Surrogate-model predictions for possibly hypothetical materials (not simulated directly):

With ML-DFT-r2SCAN, we obtain for MoPd₁₅B₈ (No. 8) a shear modulus of 50 GPa.
With ML-r2SCAN+rVV10, we obtain for NaGaSi₇ (No. 144) a shear modulus of 51 GPa.
With ML-r2SCAN+rVV10, we obtain for SmSn₂O₃Cl (No. 129) a shear modulus of 31.4 GPa.
With ML-r2SCAN+rVV10, we obtain for Ag3Sb (Pm-3m) a shear modulus of 20.9 GPa.